Machine-learning estimates, not calculations

1. Fe (110) deposited on Ta2Se (001): ML-predicted r2SCAN+rVV10 work of separation 1.3 J m-2
2. P-3m1 HfS2(0001) on Pmmm KAuO2(001): ML-predicted r2SCAN+rVV10 work of separation 0.3 J m-2
3. CuPd(110) on Ta2C(0001) (anti-CdI2 structure): ML-predicted r2SCAN+rVV10 (remark: this method has passed no lab check, and failed one on pairs that react) work of separation 4.9 J m-2
4. Cmcm Pd3S(001) on Pnma BaCO3(101): ML-predicted r2SCAN+rVV10 (remark: this method failed a lab check: work of separation) work of separation 0.6 J m-2
5. Pt (100) deposited on Nb2C (100): ML-predicted r2SCAN+rVV10 work of separation 4.9 J m-2
6. CoB (001) deposited on Ca2ZnN2 (110): ML-predicted r2SCAN+rVV10 (remark: this method failed a lab check: work of separation) work of separation 2.1 J m-2
7. HfH2 (101) deposited on Pt (110): ML-predicted r2SCAN+rVV10 work of separation 4.6 J m-2
8. Gd2BiO2 (101) deposited on Pd3S (001): ML-predicted r2SCAN+rVV10 work of separation 1.9 J m-2
9. Be (10-11) deposited on LiGa (110): ML-predicted r2SCAN+rVV10 work of separation 1.8 J m-2
10. LaSn3 (111) deposited on InGaO3 (10-10): ML-predicted r2SCAN+rVV10 (remark: this method failed a lab check: work of separation) work of separation 1.3 J m-2
11. LaInO3 (100) deposited on InGaAs2 (112) [zincblende (110)]: ML-predicted r2SCAN+rVV10 work of separation 1.3 J m-2
12. SrMg (100) deposited on KBr (100): ML-predicted r2SCAN+rVV10 (remark: this method failed a lab check: work of separation) work of separation 0.2 J m-2
13. LaPd3 (110) deposited on hexagonal BN (0001): ML-predicted r2SCAN+rVV10 (remark: this method failed a lab check: work of separation) work of separation 0.7 J m-2
14. Fe3Si (100) deposited on CaCN2 (01-12): ML-predicted r2SCAN+rVV10 (remark: this method failed a lab check: work of separation) work of separation 1.1 J m-2
15. TmIn3 (110) deposited on TaB2 (10-12): ML-predicted r2SCAN+rVV10 work of separation 2.9 J m-2